- Sm2Tl [P63/mmc]: ML-r2SCAN longitudinal sound speed 3.00 km/s
- Zr4Fe6PS [P3]: ML-r2SCAN longitudinal sound speed 5.92 km/s